Predictions of a model fitted to DFT for real and hypothetical materials.

compound & symmetry & theory & remark & highest-frequency Γ mode without LO–TO splitting [cm⁻¹] \\
\hline
Ca$_5$Fe$_3$O$_9$ & No. 12 & ML-r2SCAN+U & without LO-TO splitting & 646 \\